Machine-learning estimates for possibly hypothetical materials.

| Formula | Symmetry | Theory | Work function [eV] |
|---|---|---|---|
| FeCr<sub>3</sub>Al<sub>3</sub>MnSi<sub>16</sub> (100) | #12 | ML-r2SCAN meta-GGA | 4.5 |
| Pd<sub>2</sub>Zn<sub>2</sub>HfY (131) | #65 | ML-r2SCAN+rVV10 | 3.9 |